Surrogate-model predictions

bixbyite Y2O3, B_Y substitution paired with a Ti_Y substitution by ML-estimated HSE06 (remark: shallow levels aren't counted) -> transition level above valence band (0/-1) 4.73 eV
diamond cubic Si, complex of Bi at a site normally held by Si and an interstitial Mn atom at nearest-neighbour separation by surrogate HSE06 (remark: shallow levels aren't counted) -> thermodynamic +1/0 level above the valence band 0.83 eV
wurtzite GaN, extra, interstitial O atom beside Ba on the Ga site by ML-HSE06 (remark: shallow levels aren't counted) -> thermodynamic +1/0 level above the valence band 0.77 eV
HfSiO4 [I41/amd], one La atom in place of a host Hf atom directly beside C at a site normally held by O by estimated HSE06 (remark: shallow levels aren't counted) -> (+5/+3) level measured from the valence band maximum 2.1 eV
w-AlN, interstitial Ni atom directly beside one Mg atom in place of a host Al atom by surrogate HSE06 (remark: shallow levels aren't counted) -> 0/-1 ionization level above the VBM 3.27 eV
quartz (SiO2) [P3221], zinc atom occupying a silicon site paired with interstitial fluorine by ML-predicted HSE06 (remark: shallow levels aren't counted) -> +1/0 thermodynamic level (from VBM) 0.68 eV
β-Ga2O3, Cl at a site normally held by O with substitutional P on the O site as its nearest neighbour by ML-predicted HSE06 (remark: shallow levels aren't counted) -> ε(+4/+2) above the valence band maximum 1.52 eV
4H-SiC, nearest-neighbor pair of an extra, interstitial nitrogen atom and scandium substituting for silicon by ML-estimated HSE06 (remark: shallow levels aren't counted) -> ε(+1/0) − E_V 0.62 eV